Output of a DFT surrogate for known or invented materials:

We ran ML-r²SCAN on ZnCaSeS [P-1, no. 2] and found that its B0 is 49.1 GPa.

When Ni3LiO4 [P-1, no. 2] is calculated with ML-r²SCAN, the B0 is 173 GPa.

When CeLi3RaP6N2 [I-4m2, no. 119] is calculated with ML-r²SCAN, the B0 is 51.1 GPa.

We ran ML-r2SCAN+U on NaZnVO4 [R-3] and found that its B0 is 57 GPa.

When In3Cu2Ba3 [P-3m1, no. 164] is calculated with ML-r²SCAN, the B0 is 27.6 GPa.

When In2CuLiSe4 [I-4, no. 82] is calculated with ML-r²SCAN, the B0 is 46.6 GPa.

We ran ML-r2SCAN+rVV10 on UNpC16Cl8O12 [C2/c, no. 15] and found that its B0 is 15.1 GPa.

We ran ML-PBEsol on Ta8Cr3Bi3O24 [C2/m] and found that its B0 is 160 GPa.

When AlGaIn2Te4 [I-42m, no. 121] is calculated with ML-r2SCAN+rVV10, the B0 is 30.3 GPa.

We ran ML-r²SCAN on Ba2As3O9 [Cc, no. 9] and found that its B0 is 51.4 GPa.

We ran ML-r²SCAN on Sr2Pd2Cu [Immm] and found that its B0 is 61 GPa.

We ran ML-r²SCAN on Ti13Ga2AsC8 [Cmcm] and found that its B0 is 186 GPa.

When CaZrAu2Sn2 [P-4m2] is calculated with ML-r²SCAN, the B0 is 89 GPa.

We ran ML-r²SCAN on ZrAu2PtO5 [Pmn2_1, no. 31] and found that its B0 is 148 GPa.

We ran ML-r²SCAN on Hg3Ca3Sb4 [I-43d, no. 220] and found that its B0 is 43.5 GPa.

When V3Ca2O8 [P6_3, no. 173] is calculated with ML-r2SCAN+U, the B0 is 119 GPa.